ML-r²SCAN+rVV10 gives melt-quenched amorphous Ge20Sb55Se25 (remark: a learned potential made the glass) a formation energy E_f of 0.0 eV per atom.